Values estimated by a neural network (not first-principles results).

crystal  symmetry  theory  remark  result
La3Al4Zn9Mo12Pt8  P4/nmm  ML-DFT (r2SCAN)  -  plasma energy ħω_p 2.6 eV
GaAs/In0.3125Ga0.6875As0.5P0.5 heterojunction (substrate: GaAs(110))  -  ML-HSE06 with spin–orbit coupling  this method failed a lab check  Ec(second layer) - Ec(first layer) 0.0 eV
Co3SnO6  P2/m  ML-DFT (r2SCAN)  -  modulus of rigidity 90 GPa
RhTe in contact with Si (111)  -  ML-r²SCAN with HSE06 band edges  this method failed a lab check  n-type barrier height 0.5 eV